Estimated by a model fitted to DFT

Q: What does ML-hybrid DFT (HSE06) give for Li on Si's site next to Mg on Si's site in α-quartz SiO2 (space group P3221) (remark: shallow levels aren't counted)?
A: The (1+/0) thermodynamic transition level above the valence band edge is 1.52 eV.

Q: What does surrogate hybrid DFT (HSE06) give for Re on Hf's site next to interstitial Cr in monoclinic HfO2 (space group P21/c) (remark: shallow levels aren't counted)?
A: The (3+/2+) thermodynamic transition level above the valence band edge is 2.56 eV.

Task: estimate the estimated hybrid DFT (HSE06) result for the Li_Zr–Si_Zr complex in baddeleyite (zirconium(IV) oxide) (remark: shallow levels aren't counted).
Answer: (1-/3-) thermodynamic transition level above the valence band edge 1.83 eV

Task: estimate the ML-hybrid DFT (HSE06) result for the Si_F–Zn_Ca complex in calcium difluoride (space group Fm-3m, No. 225) (remark: shallow levels aren't counted).
Answer: (5+/3+) thermodynamic transition level above the valence band edge 3.28 eV

Q: What does ML-predicted hybrid DFT (HSE06) give for Ru on Si's site next to interstitial Cu in diamond cubic Si (space group Fd-3m) (remark: shallow levels aren't counted)?
A: The (0/1-) thermodynamic transition level above the valence band edge is 1.01 eV.

Task: estimate the surrogate hybrid DFT (HSE06) result for the Ba_Y–O_Y complex in C-type yttrium sesquioxide (remark: shallow levels aren't counted).
Answer: (3-/4-) thermodynamic transition level above the valence band edge 4.31 eV

Q: What does ML-estimated hybrid DFT (HSE06) give for the C_O–Na_i complex in alpha-tin(II) oxide (remark: shallow levels aren't counted)?
A: The (5+/1+) thermodynamic transition level above the valence band edge is 0 eV.

Task: estimate the estimated hybrid DFT (HSE06) result for a vacancy of N next to a vacancy of N in wurtzite AlN (space group P63mc) (remark: shallow levels aren't counted).
Answer: (2+/1+) thermodynamic transition level above the valence band edge 3.36 eV